Within ML-r2SCAN+D4, a (0001) slab of Tb2O(SeO3)2 (R-3m, #166) is found to have a specific surface energy of 0.4 J m⁻². A (010) slab of Cu2Ni3 (Cmcm, #63) was studied in ML-r2SCAN+rVV10, where its specific surface energy equals 2.3 J m⁻². Within ML-r2SCAN, the (110) surface of Ru4AlSi3 (P4/mmm) is found to have a specific surface energy of 2.1 J m⁻². A (011) slab of Sc4IrAl12 (Iba2, #45) was studied in ML-r2SCAN, where its specific surface energy equals 1.4 J m⁻². Within ML-r2SCAN, a (20-1) slab of BaZrGe2O7 (C2, #5) is found to have a specific surface energy of 1.2 J m⁻². Within ML-r2SCAN, a (310) slab of TcNi4 (I4/m, #87) is found to have a specific surface energy of 2.5 J m⁻². Within ML-r2SCAN, the (0001) surface of CaGa3 (P63/mmc) is found to have a specific surface energy of 0.7 J m⁻². Within ML-r2SCAN, a (02-21) slab of LiTi8Ag2Sn2 (R3, #146) is found to have a specific surface energy of 1.6 J m⁻². Within ML-r2SCAN+rVV10, the (101) surface of ZrSn2Se6 (P21/m) is found to have a specific surface energy of 0.3 J m⁻². Within ML-RPBE, a (0001) slab of LaAu4ZnAl2 (R-3m, #166) is found to have a specific surface energy of 0.8 J m⁻². A (010) slab of Y5Ru4Si14 (P21/c, #14) was studied in ML-r2SCAN, where its specific surface energy equals 1.5 J m⁻². Within ML-r2SCAN, the (101) surface of Sc2Co3PtAl2 (Pmc21) is found to have a specific surface energy of 1.8 J m⁻². A (0001) slab of BaMg2P2 (P-3m1, #164) was studied in ML-r2SCAN, where its specific surface energy equals 0.7 J m⁻². Within ML-r2SCAN, a (001) slab of molybdenum trioxide (MoO3) (P21/c, #14) is found to have a specific surface energy of 0.4 J m⁻². A (100) slab of Li4Pu4Si2S5 (P-1, #2) was studied in ML-r2SCAN, where its specific surface energy equals 0.6 J m⁻². The (221) surface of P2Ba3Si (Pn-3m) was studied in ML-PBEsol, where its specific surface energy equals 0.6 J m⁻². Within ML-r2SCAN+rVV10, a (11-1) slab of MnN2Se2 (C2/m, #12) is found to have a specific surface energy of 0.2 J m⁻². Within ML-r2SCAN, a (011) slab of KAgNpS3 (Cmcm, #63) is found to have a specific surface energy of 0.4 J m⁻². A (20-1) slab of Sr2AlSbO6 (C2/m, #12) was studied in ML-r2SCAN+U, where its specific surface energy equals 1.5 J m⁻². Within ML-r2SCAN, a (010) slab of Ta2InB2 (Immm, #71) is found to have a specific surface energy of 1.1 J m⁻². Within ML-r2SCAN, the (100) surface of Ta8N7 (Fm-3m) is found to have a specific surface energy of 1.7 J m⁻². Within ML-r2SCAN, a (010) slab of Na3YAl6Ga2Si3Ir12 (Pmn21, #31) is found to have a specific surface energy of 0.5 J m⁻². Within ML-r2SCAN, the (100) surface of AgIr (P21/c) is found to have a specific surface energy of 1.1 J m⁻². Within ML-r2SCAN, a (001) slab of Ti3W2Zn (P4/mmm, #123) is found to have a specific surface energy of 1.7 J m⁻².